# ML estimates for known or invented materials (not simulated directly)

compound; space group; case; method; remark; result
amorphous Si68La21Ba11 oxynitride with 48% N; -; -; ML-r2SCAN+rVV10; a learned potential made the glass; density 4.1 g/cm³
CFe₂MgMn(001) surface; No. 123; -; ML-r2SCAN+rVV10; -; work function 3.9 eV
In0.5Al0.125Ga0.375As/GaSb on InP(001); -; -; ML-HSE06 + spin-orbit coupling; this method failed a lab check; hole barrier from the first layer into the second -0.9 eV
Na3HgBiO; Cc; -; ML-DFT-r2SCAN; -; bulk modulus 25 GPa
P4/mmm TlAlF₄(001) grown on F-43m CdTe(110); -; -; ML-r2SCAN+rVV10; this method failed a lab check; work of separation 0.2 J/m²
O₂₄ScSn₁₁; No. 10; -; ML-DFT-r2SCAN; -; bulk modulus 206 GPa
Ba3NiO5; I4/mcm; -; ML-r2SCAN+U; -; formation energy -2.3 eV/atom
CsH₃Pb(11-23) surface; No. 160; -; ML-r2SCAN+rVV10; -; ionization energy 4.1 eV
I4/mcm Ba3TiS5(001) on P4/nmm ThOSe(001); -; -; ML-r2SCAN+rVV10 with HSE06 band edges; -; valence offset (film less substrate) 0.5 eV
Ca2YNbO6; P21/c; (11-1) surface; ML-DFT-r2SCAN; -; surface energy 1.2 J/m2
CaSb₂Te₄; No. 160; -; ML-DFT-r2SCAN; -; bulk modulus 23 GPa
Ca₄MnS₅(010) surface; No. 71; from the bulk band edges; ML-DFT-r2SCAN; -; ionization energy 4.5 eV
CaTa2Tl2SnTe8; Pc; (010) surface; ML-r2SCAN+rVV10; -; surface energy 0.3 J/m2
Cu₂K₄STe₂; No. 2; -; ML-r2SCANh; -; predicted band gap 2.3 eV
Fr₂O₁₂Te₃U(01-12) surface; No. 166; -; ML-DFT-r2SCAN; -; surface energy 0.6 J/m2
SbTaTe₆V(10-10) surface; No. 147; -; ML-r2SCAN+rVV10; -; work function 4.9 eV